Estimated by a model fitted to DFT

ML-r²SCAN+rVV10 predicts that ThTe (110) [Pm-3m] on top of CuTe (001) [Pmmn] has an interface separation energy of 1.09 J/m^2.

ML-r²SCAN+rVV10 gives ZrTe (10-10) [P-6m2] on top of K2S (111) [Fm-3m] (remark: this method failed a lab check: work of separation) an interface separation energy of 0.23 J/m^2.

ML-r²SCAN+rVV10 gives Fd-3m Ti2C(111) on P4/nmm BaHCl(001) (remark: this method failed a lab check: work of separation) an interface separation energy of 1.02 J/m^2.

ML-r²SCAN+rVV10 predicts that Fe4N (100) [Pm-3m] on top of ZnTe (100) [F-43m] (remark: this method failed a lab check: work of separation) has an interface separation energy of 2.03 J/m^2.